Properties predicted by machine learning for real and hypothetical materials (not calculations):

Calculations on vivianite-type Co₃(PO₄)₂·8H₂O with ML-r²SCAN (remark: without LO-TO splitting) yield an ω_max(Γ) of 3631 cm-1. With ML-r2SCAN and HSE06, we obtain for SrHfSnS₅ in P2₁/c a clamped-ion dielectric permittivity ε(∞) of 6.17. Calculations on a (100)-oriented Gd₆CrCd₃Pd₉Pt₄ surface in P4/mmm with ML-r²SCAN yield a surface energy γ of 1.35 J/m². Calculations on the (010) surface of Li5Nb6O18 in P1 (from the bulk band edges) with ML-r²SCAN yield an ionization potential (IP) of 6.99 eV.